Estimated by a model fitted to DFT

{"formula": "P4/nmm InBi(102) on R-3m HgIn(01-12)", "xc": "surrogate r²SCAN+rVV10", "ideal work of separation (W_sep) [J/m²]": 0.73}
{"formula": "P63/mmc Co(0001) on Cmcm Zr3AlN(001)", "xc": "surrogate r²SCAN+rVV10", "ideal work of separation (W_sep) [J/m²]": 3.77}
{"formula": "zirconium(0001)/PtCoO2(01−12) interface", "xc": "surrogate r²SCAN+rVV10", "remark": "this method has passed no lab check, and failed one on pairs that react", "separation work [J/m²]": 4.43}
{"formula": "I-42d copper gallium diselenide (101) covered by Fm-3m gold(110)", "xc": "surrogate r²SCAN+rVV10", "remark": "this method failed a lab check: work of separation", "ideal work of separation (W_sep) [J/m²]": 1.11}
{"formula": "Fm-3m calcium(100) covered by P6/mmm YCu5(10-10)", "xc": "surrogate r²SCAN+rVV10", "ideal work of separation (W_sep) [J/m²]": 1.96}
{"formula": "P4/nmm indium bismuthide (001) covered by Pm-3n V3Sb(100)", "xc": "surrogate r²SCAN+rVV10", "ideal work of separation (W_sep) [J/m²]": 2.1}
{"formula": "P6/mmm TaB2(10-11) on Pm-3m LuPd(110)", "xc": "surrogate r²SCAN+rVV10", "ideal work of separation (W_sep) [J/m²]": 2.92}
{"formula": "I4/mmm TiGa3(101) covered by Pm-3m PrHg(100)", "xc": "surrogate r²SCAN+rVV10", "ideal work of separation (W_sep) [J/m²]": 2.75}
{"formula": "Pnnm FeAs2(010) on Pm-3m RbGeI3(110)", "xc": "surrogate r²SCAN+rVV10", "ideal work of separation (W_sep) [J/m²]": 0.46}
{"formula": "C2/m indium germanate (010) covered by P6/mmm NdGa2(0001)", "xc": "surrogate r²SCAN+rVV10", "remark": "this method failed a lab check: work of separation", "ideal work of separation (W_sep) [J/m²]": 3.06}
{"formula": "Fm-3m aluminum(111) covered by P6_3/mmc hafnium(10-11)", "xc": "surrogate r²SCAN+rVV10", "ideal work of separation (W_sep) [J/m²]": 3.12}
{"formula": "F-43m aluminum arsenide (110) covered by Pnma calcium stannate (001)", "xc": "surrogate r²SCAN+rVV10", "ideal work of separation (W_sep) [J/m²]": 2.02}
{"formula": "Fm-3m palladium(110) covered by P4/nmm TaMoN(001)", "xc": "surrogate r²SCAN+rVV10", "ideal work of separation (W_sep) [J/m²]": 2.7}
{"formula": "P3_221 CaIr2P2(10-10) covered by Pm-3n V3Sb(100)", "xc": "surrogate r²SCAN+rVV10", "remark": "this method failed a lab check: work of separation", "ideal work of separation (W_sep) [J/m²]": 2.91}
{"formula": "Im-3m V(110) on Pm-3m TiRe(110)", "xc": "surrogate r²SCAN+rVV10", "ideal work of separation (W_sep) [J/m²]": 5.67}
{"formula": "Pmc2_1 ScAlN2(100) [wurtzite (11-20)] covered by Pm-3m LuPd(110)", "xc": "surrogate r²SCAN+rVV10", "remark": "this method failed a lab check: work of separation", "ideal work of separation (W_sep) [J/m²]": 1.99}
{"formula": "titanium nitride (001)/tungsten disilicide (101) interface", "xc": "surrogate r²SCAN+rVV10", "remark": "this method has passed no lab check, and failed one on pairs that react", "separation work [J/m²]": 1.82}
{"formula": "P6_3/mmc molybdenum ditelluride (0001) covered by Pm-3m LaPb3(111)", "xc": "surrogate r²SCAN+rVV10", "remark": "this method failed a lab check: work of separation", "ideal work of separation (W_sep) [J/m²]": 0.52}
{"formula": "Fm-3m palladium(111) covered by Pnma palladium monosilicide (011)", "xc": "surrogate r²SCAN+rVV10", "ideal work of separation (W_sep) [J/m²]": 3.77}
{"formula": "Im-3m W(100) on Pmn21 Cu2CdSiSe4(010)", "xc": "surrogate r²SCAN+rVV10", "remark": "this method failed a lab check: work of separation", "ideal work of separation (W_sep) [J/m²]": 2.49}
{"formula": "palladium(111)/Ta-terminated ditantalum nitride (0001) interface", "xc": "surrogate r²SCAN+rVV10", "remark": "this method has passed no lab check, and failed one on pairs that react", "separation work [J/m²]": 5.62}
{"formula": "I-42d cadmium tin arsenide (100) covered by Fd-3m LiZn(100)", "xc": "surrogate r²SCAN+rVV10", "remark": "this method failed a lab check: work of separation", "ideal work of separation (W_sep) [J/m²]": 1.41}
{"formula": "Fm-3m gold(100) covered by I4/mmm TaNi2(001)", "xc": "surrogate r²SCAN+rVV10", "ideal work of separation (W_sep) [J/m²]": 3.31}
{"formula": "Im-3m cesium(100) covered by Fm-3m niobium nitride (100)", "xc": "surrogate r²SCAN+rVV10", "ideal work of separation (W_sep) [J/m²]": 0.56}